Read every value below as a machine-learned estimate of what the stated method would give, not as a calculation or measurement. Some random noise has been added.

Next is Ba(110) on rock salt-type TiC(110) with F at an areal density of 14.2 nm^-2 where the two meet (remark: this method has passed no lab check, and failed one on pairs that react), where ML-predicted r2SCAN+rVV10 puts the separation energy per unit area (after relaxation, impurity kept on the side that minimizes the energy) at 1.5 J/m².
With the ML-predicted r2SCAN functional, the relaxed work of separation for the Ni(001)/bixbyite-type In2O3(110) stack with N at 6.9 atoms per nm² between the layers (remark: not checked against measurements) works out to 0.9 J/m².
The ML-predicted r2SCAN+rVV10 data give the separation energy per unit area (after relaxation, impurity kept on the side that minimizes the energy) for the Au(001)/Hf-ended SrHfO3(101) (orthorhombic perovskite structure) interface after the addition of H at 3.0 atoms per nm² (remark: this method failed a lab check: a work of adhesion's change between two substrates) as 1.3 J/m².
The ML-predicted r2SCAN data give the work of separation after relaxation for BaO-ended cubic perovskite-type BaTiO3(001) coated with Nb(110), with F impurities at 1.4e15 cm⁻² at the boundary (remark: not checked against measurements) as 0.9 J/m2.
Method: ML-predicted r2SCAN+rVV10; property: film-substrate work of separation (including relaxation, with the impurity remaining on the surface where it is more stable); structure: a layer of Ir(111) on a substrate of rock salt-type TiN(110) with Mg at a coverage of 0.55 ML sandwiched between them (remark: this method has passed no lab check, and failed one on pairs that react); value: about 3.4 J/m2.
In the ML-predicted r2SCAN description of Rh(111)/In2O3(0001) (corundum structure) with 1.4e15 Si atoms per square centimetre between film and substrate (remark: not checked against measurements), the relaxed separation work is 1.4 J/m2.
This section concerns the Ga(010)-on-FeSi-type CoSi(001) interface carrying a sheet density of 8.4e14 F atoms per cm² (remark: not checked against measurements), whose relaxed separation energy per unit area in ML-predicted r2SCAN is about 1.2 J/m².
ML-predicted r2SCAN+rVV10 relaxed work of separation (cost per unit area of detaching the film, with the impurity on the more favourable face) for the interface between Fe(110) and NiGe(210) (MnP structure) containing 8.0e14 atoms/cm² of C (remark: this method has passed no lab check, and failed one on pairs that react): 2.0 J/m².
The predicted interfacial work of separation (both surfaces relaxed, impurity retained by the one that binds it more strongly) for a film of Mg(0001) on TiB(101) (FeB structure) with 4.3 atoms/nm² of Cr at the interface (remark: this method has passed no lab check, and failed one on pairs that react), using ML-predicted r2SCAN+rVV10, is about 2.5 J/m².
In ML-predicted r2SCAN+rVV10, the film-substrate work of separation (including relaxation, with the impurity remaining on the surface where it is more stable) associated with Pt(001)/Li2O(110) (antifluorite structure) with H at 7.9 atoms per nm² between film and substrate (remark: this method failed a lab check: a work of adhesion's change between two substrates) is 1.3 J/m2.
We consider Be(0001) on Nb-ended NbB2(0001) (aluminium diboride structure) with B at 1/2 monolayer coverage where the two meet (remark: this method has passed no lab check, and failed one on pairs that react), for which the ML-predicted r2SCAN+rVV10 work of adhesion (energy per area to part the interface into relaxed surfaces, leaving the impurity where the energy is lower) is about 4.9 J/m².
In the case of Rh(001) deposited over N at 0.15 monolayer coverage on polar orthorhombic hafnia-type HfO2(100) (remark: not checked against measurements), the interfacial work of separation from ML-predicted r2SCAN is 0.91 J/m².
The ML-predicted r2SCAN+rVV10 impurity-modified work of separation for the TiAl(101)/Al-ended 211 MAX-type Ti2AlN(0001) stack with F at a coverage of 1/4 ML between the layers (remark: this method has passed no lab check, and failed one on pairs that react) is 2.0 J/m2.
Result for Au(111) on Pd-ended PdCoO2(0001) (delafossite structure) with Cl at 8.3 atoms per nm² where the two meet (remark: not checked against measurements), ML-predicted r2SCAN level, relaxed separation work: about 0.26 J/m2.
